According to ML-r2SCAN with HSE06's shift, non-crystalline Ga46As33Te21 (remark: a learned potential made the glass; this method failed a lab check) has a predicted optical band gap (Tauc) of 0.90 eV.
According to ML-r2SCAN with HSE06's shift, amorphous Si70W21Zr9 oxide (remark: a learned potential made the glass; this method failed a lab check) has a predicted optical band gap (Tauc) of 4.62 eV.
According to ML-r2SCAN with HSE06's shift, non-crystalline Sb41Ge24P9S26 (remark: a learned potential made the glass; this method failed a lab check) has a predicted optical band gap (Tauc) of 0.33 eV.
At the ML-r2SCAN with HSE06's shift level, non-crystalline 63.4ZnO-29WO3-7.5In2O3 (mol%) (remark: a learned potential made the glass; this method failed a lab check) shows a predicted optical band gap (Tauc) of 3.72 eV.
According to ML-r2SCAN with HSE06's shift, amorphous Al72Si14Mg14 oxide (remark: a learned potential made the glass; this method failed a lab check) has a predicted optical band gap (Tauc) of 5.55 eV.
At the ML-r2SCAN with HSE06's shift level, non-crystalline Ge29As30Te41 (remark: a learned potential made the glass; this method failed a lab check) shows a predicted optical band gap (Tauc) of 0.57 eV.
At the ML-r2SCAN with HSE06's shift level, non-crystalline 87SiO2-9.3SrO-3.6Bi2O3 (mol%) (remark: a learned potential made the glass; this method failed a lab check) shows a predicted optical band gap (Tauc) of 5.52 eV.
According to ML-r2SCAN with HSE06's shift, non-crystalline 82Al2O3-18La2O3 (mol%) (remark: a learned potential made the glass; this method failed a lab check) has a predicted optical band gap (Tauc) of 6.24 eV.